Values estimated by a neural network (not calculations):

an ML model of a dielectric-dependent hybrid + spin-orbit coupling run on junction between β-Al₀.₅Ga₁.₅O₃ and β-Al₀.₇₅In₀.₂₅GaO₃, pseudomorphic on β-Al₀.₂₅In₀.₂₅Ga₁.₅O₃(001) (remark: this method failed a lab check) finished: barrier height for holes going from β-Al₀.₅Ga₁.₅O₃ to β-Al₀.₇₅In₀.₂₅GaO₃ = 0.08 eV